These calculated values have been blurred a little, so none is exact

[approximate HSE06] CdTe, substitutional Cl on the Te sublattice diffusing with a Te vacancy carrying total charge +3, zinc-blende (remark: The guest and the vacancy have formal charges of one sign, so they may repel, and be kept together only by the definition; The lowest form's or the saddle's largest moves, in the smaller cell and then in HSE06, add up to over 0.8 Å, so HSE06's value is less sure): migration barrier (in all three dimensions) = 1.25 eV
[approximate HSE06] Al2O3 [C2/m], Zn atom at an interstitial site with charge 0, θ-phase: migration barrier (along [0 1 0]) = 0.49 eV
[approximate r2SCAN] GaN, +2 state of the Ru interstitial, wurtzite (remark: At the highest saddle the closed shell isn't the lowest electronic state; If the spin changes on the way, to 2 unpaired electrons, the barrier in r2SCAN could be as low as 2.25 eV; If the spin changes on the way, to 2 unpaired electrons, the barrier in HSE06 could be as low as 2.46 eV): diffusion barrier (within the (0 0 1) plane) = 3 eV
[approximate r2SCAN] La2O3, Zr in interstitial configuration [+2], hexagonal, unpaired electrons: 2: migration barrier (within the (0 0 1) plane) = 1.62 eV